Estimates for ideal, clean interfaces

[estimated r2SCAN+rVV10] tetragonal Pd4Se(110) grown on H-phase Ti2AlN(0001): separation work = 5.25 J m-2
[estimated r2SCAN+rVV10] α-V3S(110) grown on B1 NdTe(100): separation work = 1.69 J m-2
[estimated r2SCAN+rVV10] rock-salt NbN(100) grown on monoclinic ZrSe3(101) (remark: this method failed a lab check: work of separation): separation work = 1.16 J m-2
[estimated r2SCAN+rVV10] L12 ScRh3(111) grown on orthorhombic KCuO2(110) (remark: this method failed a lab check: work of separation): separation work = 1.96 J m-2
[estimated r2SCAN+rVV10] tetragonal Sn(110) grown on cubic MgPd(100): separation work = 2.61 J m-2
[estimated r2SCAN+rVV10] orthorhombic Pd3S(110) grown on rutile-type IrO2(110): separation work = 2.22 J m-2
[estimated r2SCAN+rVV10] tetragonal Cu2CdSnS4(001) grown on orthorhombic GeF2(100): separation work = 0.26 J m-2
[estimated r2SCAN+rVV10] Ca(111) deposited on C(110) (diamond type) (remark: this method failed its lab check): ideal work of separation (W_sep) = 3.07 J m-2
[estimated r2SCAN+rVV10] hexagonal Zr(0001) grown on orthorhombic PdSi(111): separation work = 3.92 J m-2
[estimated r2SCAN+rVV10] cubic SrHg(100) grown on cubic LaRu2(100): separation work = 2.3 J m-2
[estimated r2SCAN+rVV10] Ag(111) deposited on Ti-ended 211 MAX-type Ti2SnC(0001) (remark: this method has passed no lab check, and failed one on pairs that react): ideal work of separation (W_sep) = 3.26 J m-2
[estimated r2SCAN+rVV10] rhombohedral Bi(0001) grown on orthorhombic Cu3Ge(100): separation work = 0.91 J m-2
[estimated r2SCAN+rVV10] 3C-Ag(111) grown on tetragonal BaWO4(112) (remark: this method failed a lab check: work of separation): separation work = 0.56 J m-2
[estimated r2SCAN+rVV10] cubic KZnF3(100) grown on cubic CdS(100): separation work = 0.92 J m-2
[estimated r2SCAN+rVV10] Cmcm LaRh(010) on P4/nmm LaCuOSe(102) (remark: this method failed a lab check: work of separation): separation work = 1.33 J m-2
[estimated r2SCAN+rVV10] Im-3m Cr(100) on P4/nmm BiOI(001) (remark: this method failed a lab check: work of separation): separation work = 0.47 J m-2
[estimated r2SCAN+rVV10] hexagonal LiPd(0001) grown on rhombohedral RbYS2(0001) (remark: this method failed a lab check: work of separation): separation work = 0.38 J m-2
[estimated r2SCAN+rVV10] orthorhombic Ru4Si3(010) grown on MgCu2-type YNi2(111): separation work = 3.42 J m-2
[estimated r2SCAN+rVV10] P-6m2 NbN(10-10) on Pnma NiSi(111): separation work = 2.41 J m-2
[estimated r2SCAN+rVV10] Na(110) deposited on TiSi-ended Mn5Si3-type Ti5Si3(0001) (remark: this method has passed no lab check, and failed one on pairs that react): ideal work of separation (W_sep) = 1.21 J m-2
[estimated r2SCAN+rVV10] tetragonal PdHg(101) grown on cubic BaTe(100) (remark: this method failed a lab check: work of separation): separation work = 0.87 J m-2
[estimated r2SCAN+rVV10] monoclinic Pt3Si(10-1) grown on hexagonal Ru(10-10): separation work = 4.17 J m-2
[estimated r2SCAN+rVV10] Im-3m Cs(110) on I4/mmm Ba4As2O(001) (remark: this method failed a lab check: work of separation): separation work = 0.34 J m-2
[estimated r2SCAN+rVV10] cubic CaTe(100) grown on tetragonal RuIn3(001): separation work = 0.53 J m-2